Machine-learning estimates for known or invented materials:

Calculations on PbFe3(PO4)(SO4)(OH)6 (R3m) (at 300 K) with ML-r²SCAN+U yield a k$_L$ (no isotope scattering) of 1.38 W/(m·K). With ML-DFT (r2SCAN), we obtain for tetragonal KNaSmSbO$_5$ (P4/nmm) (at a temperature of 300 K) a k$_L$ (no isotope scattering) of 2.69 W/(m·K). Calculations on monoclinic NiTeS$_4$ (P2$_1$/c) (temperature: 300) with ML-r²SCAN+rVV10 yield an isotropic average of the lattice thermal conductivity tensor at 300 K without isotopic disorder (phonon Boltzmann equation, r2SCAN meta-GGA) of 4.2 W/(m·K). With ML-DFT (r2SCAN), we obtain for PO (Cmce) (at 300 K) a k$_L$ (no isotope scattering) of 5.4 W/(m·K). Calculations on Ca6Sb3H2I9 (R-3) (temperature: 300) with ML-r²SCAN+rVV10 yield an isotropic average of the lattice thermal conductivity tensor at 300 K without isotopic disorder (phonon Boltzmann equation, r2SCAN meta-GGA) of 0.69 W/(m·K). With ML-DFT (r2SCAN), we obtain for monoclinic Sm$_3$O$_3$(SbO$_4$) (P2$_1$/c) (temperature: 300) an isotropic average of the lattice thermal conductivity tensor at 300 K without isotopic disorder (phonon Boltzmann equation, r2SCAN meta-GGA) of 2.43 W/(m·K). With ML-DFT (r2SCAN), we obtain for monoclinic Mg$_3$BeSeS$_3$ (Cm) (temperature: 300) an isotropic average of the lattice thermal conductivity tensor at 300 K without isotopic disorder (phonon Boltzmann equation, r2SCAN meta-GGA) of 16.2 W/(m·K). Calculations on triclinic Fe$_2$Co$_2$NiSbO$_7$ (P$\bar{1}$) (at a temperature of 300 K) with ML-r²SCAN+U yield a k$_L$ (no isotope scattering) of 8.0 W/(m·K). With ML-DFT (r2SCAN), we obtain for ZnSc$_2$O$_4$ spinel (at a temperature of 300 K) a k$_L$ (no isotope scattering) of 15.2 W/(m·K). Calculations on Te3MoO8 (P-6m2) (at 300 K) with ML-r²SCAN+rVV10 yield a k$_L$ (no isotope scattering) of 2.23 W/(m·K). Calculations on monoclinic MgZn$_2$Si$_6$Te (C2/m) (at a temperature of 300 K) with ML-DFT (r2SCAN) yield a k$_L$ (no isotope scattering) of 7.0 W/(m·K). With ML-r²SCAN+rVV10, we obtain for tetragonal Cu$_2$BeSiSe$_4$ (I$\bar{4}$) an isotropic average of the lattice thermal conductivity tensor at 300 K without isotopic disorder (phonon Boltzmann equation, r2SCAN meta-GGA) of 7.3 W/(m·K).